Estimated by a model fitted to DFT

{"formula": "monoclinic HfO2", "sg": "P21/c, no. 14", "case": "C_Hf–P_Hf complex", "xc": "ML-predicted HSE06 hybrid DFT", "remark": "shallow levels aren't counted", "(3-/5-) defect level above the top of the valence band [eV]": 5.25}